Formula & Space group & Method & Predicted E_g [eV] \\
\hline
tetragonal Sr2La3Si7 & I4/mcm & ML-HSE06 & 0.00 \\
monoclinic Li2MnRuO6 & C2 & ML-HSE06 & 1.43 \\
rhombohedral Sr8La15CrO32 & R-3m & ML-HSE06 & 4.22 \\
Ba4Sr2Ta3In3O18 & P-1 & ML-G0W0 with spin-orbit coupling & 5.92 \\